Machine-learning estimates, not calculations

Compound, Theory, Remark, Work of separation [J/m²]
R-3m CdCl2(0001) on P63/mmc InGaO3(10-12), ML-r2SCAN+rVV10, -, 0.27
Ca (100) deposited on NbAs (001), ML-r2SCAN+rVV10, -, 2.26
TmIn3 (110) deposited on AlSb (110), ML-r2SCAN+rVV10, this method failed a lab check: work of separation, 1.56
CaCl2 (110) deposited on PdS (101), ML-r2SCAN+rVV10, -, 0.59
P213 FeSi(110) on I4/mmm Ba2ZrS4(101), ML-r2SCAN+rVV10, -, 0.87
Ti(0001) on LiNbO3(11−20) (lithium niobate structure), ML-r2SCAN+rVV10, this method failed a lab check: a work of adhesion's change between two substrates, 3.55
Ge2As2Te5 (0001) deposited on NiCl2 (0001), ML-r2SCAN+rVV10, -, 0.25
Be (0001)–Ti-terminated PbTiO3 (100) interface, ML-r2SCAN+rVV10, this method failed a lab check: a work of adhesion's change between two substrates, 1.18
Fd-3m ZrW2(111) on Fm-3m Pt(111), ML-r2SCAN+rVV10, -, 6.22
NaH (100) deposited on ZnGeP2 (100), ML-r2SCAN+rVV10, -, 0.32
Ni (100) deposited on V (100), ML-r2SCAN+rVV10, -, 4.8
Ni3B (001) deposited on ZrGe2 (010), ML-r2SCAN+rVV10, -, 3.88
GaSb (100) deposited on Na3As (0001), ML-r2SCAN+rVV10, -, 0.94
tetragonal ZrO2 (100) deposited on TiNiSn (110), ML-r2SCAN+rVV10, -, 1.86
Pm-3n V3Sb(100) on R-3m Bi2Se3(0001), ML-r2SCAN+rVV10, this method failed a lab check: work of separation, 2.12
Y4C5 (100) deposited on tetragonal GeO2 (110), ML-r2SCAN+rVV10, this method failed a lab check: work of separation, 1.87
Li2Te (110) deposited on YPtSb (110), ML-r2SCAN+rVV10, -, 1.11
Zr (0001)–Li2CO3 (001) interface, ML-r2SCAN+rVV10, this method failed a lab check: a work of adhesion's change between two substrates, 0.62
Pm-3m TiRe(100) on Fm-3m HoN(100), ML-r2SCAN+rVV10, this method failed a lab check: work of separation, 3.12
BaNb4O6 (001) deposited on Na (100), ML-r2SCAN+rVV10, -, 1.36
NbGe2 (10-11) deposited on BeS (110), ML-r2SCAN+rVV10, this method failed a lab check: work of separation, 0.81
PdHg (110) deposited on BaMg2P2 (0001), ML-r2SCAN+rVV10, this method failed a lab check: work of separation, 1.24
Sc (0001)–diamond-structured C (110) interface, ML-r2SCAN+rVV10, this method failed its lab check, 5.26
ZrTe (10-11) deposited on LaSeF (0001), ML-r2SCAN+rVV10, this method failed a lab check: work of separation, 1.13
P63/mmc PdTe(10-11) on Pnnm RuSb2(110), ML-r2SCAN+rVV10, this method failed a lab check: work of separation, 1.15
Ba2HfS4 (110) deposited on Sr4P2O (110), ML-r2SCAN+rVV10, -, 0.9
Ni3N (0001) deposited on Sc5Ge3 (0001), ML-r2SCAN+rVV10, -, 3.94
Nb3Ge (100) deposited on CuBS2 (101), ML-r2SCAN+rVV10, this method failed a lab check: work of separation, 2.65
Pa-3 RuTe2(111) on P-3m1 MgAl2C2(0001), ML-r2SCAN+rVV10, -, 0.98
Ru (10-10) deposited on Nb4O5 (101), ML-r2SCAN+rVV10, -, 2.92
C2/m Hf2Te(001) on P-3m1 Er2O2Se(01-11), ML-r2SCAN+rVV10, this method failed a lab check: work of separation, 1.42
La2SiO5 (100) deposited on MgSiN2 (010), ML-r2SCAN+rVV10, -, 1.45